Estimates from a network trained on simulations (not first-principles results)

Task: estimate the ML-HSE06 result for Y2MgSe4 (Fd-3m).
Answer: optical dielectric constant 5.46